ML-r2SCAN gives the Si(001)–ScGa₂ interface, with O segregation an interfacial energy σ of -0.1 J/m2.

ML-r2SCAN predicts that the InAlAs₂(110)–VRh₃ interface has an interfacial energy σ of 0.5 J/m2.

ML-r2SCAN predicts that the InAlAs₂(001)–TiNi₃ interface has an interfacial energy σ of 1.1 J/m2.

ML-r2SCAN predicts that the CdZnTe₂(110)–Yb₃Ge₅ interface has an interfacial energy σ of 0.0 J/m2.

ML-r2SCAN predicts that the c-BN(001)–RhSi interface has an interfacial energy σ of 4.2 J/m2.

ML-r2SCAN predicts that the CdZnTe₂(110)–VCoSi interface has an interfacial energy σ of 1.9 J/m2.

ML-r2SCAN gives the BAs(110)–NbNi₃ interface an interfacial energy σ of 1.3 J/m2.

ML-r2SCAN gives RhPb on GaAs(001) an interfacial energy σ of 0.6 J/m2.